Estimated by a model fitted to DFT

## zinc-blende GaSb, Li-Fe pair (Li_i–Fe_i)
ML-estimated hybrid DFT (HSE06) results
remark: shallow levels aren't counted
(+2/+1) defect level above the top of the valence band: 0.04 eV

## 2H-MoS2, vacancy-Ge pair (V_S–Ge_Mo)
surrogate hybrid DFT (HSE06) results
remark: shallow levels aren't counted
(0/-1) defect level above the top of the valence band: 0.14 eV

## 4H-SiC (P63mc), Cl on Si's site next to Cl on Si's site
surrogate hybrid DFT (HSE06) results
remark: shallow levels aren't counted
(+4/+3) defect level above the top of the valence band: 0.53 eV

## monoclinic ZrO2, Nb-As pair (Nb_Zr–As_Zr)
estimated hybrid DFT (HSE06) results
remark: shallow levels aren't counted
(-3/-4) defect level above the top of the valence band: 4.87 eV